ML-r²SCAN predicts that palladium hafnium boride (PdHf$_{2}$B$_{6}$) (space group P6/mmm) has an estimated bandgap of 0.00 eV.
ML-r²SCAN predicts that Ba3In(GaO3)3 (space group P21/c) has a shear modulus of 40.7 GPa.